Estimates, from a fitted model

# ML-estimated static dielectric constant; ML-estimated thermal conductivity [W/m·K]; ML-estimated Debye temperature [K]; ML-estimated bulk modulus [gigapascals]; ML-estimated Hill shear modulus [GPa]
Pr2MnCoO6: 18.1 2.59 406 160 67
Ca2SmNbO6: 28.5 2.01 482 140 73
IF3: 5.3 1.14 174 13 9
Na1.37Ag0.63MoO4: 8.5 1.42 291 53 19
ScRhO3: 15.3 7.8 526 210 90
Si(Sc3O5)4: 15.5 6.3 672 180 80
BrO4Ru2Y (P21/c, monoclinic): 13.5 4.46 317 100 39
Ba2DyTaO6: 35.3 3.06 422 150 90
Sr2Fe2C2O9: 14.1 3.43 427 90 39
Ba2GeSiTi2O10: 25.0 1.70 452 110 55
Mo0.05Te0.95: 44.9 1.12 147 24 14
Ba2YbCe0.0045Pr0.0135NbO6.036: 34.5 2.99 401 140 72
ScMn2VS6: 18.9 1.56 347 59 34
CsTmHf2F12: 6.3 1.38 235 33 19
Cs0.25Rb0.75Cl: 5.4 1.13 164 17 8.0
Hf0.25Si0.025Sn0.25Ge0.225Pt0.25O2: 14.1 5.0 437 200 80
NdSbO4: 14.5 4.78 421 140 63
Bi0.56Y0.44VO4: 25.8 2.20 359 110 41
Ba0.5Ca0.5TiO3 (I4/mcm, tetragonal): 573 3.22 499 150 90
Sm2BaO4: 21.6 1.91 359 110 56
TiMn2S6: 30.1 3.92 332 48 31
YbYS3: 17.1 1.80 287 76 34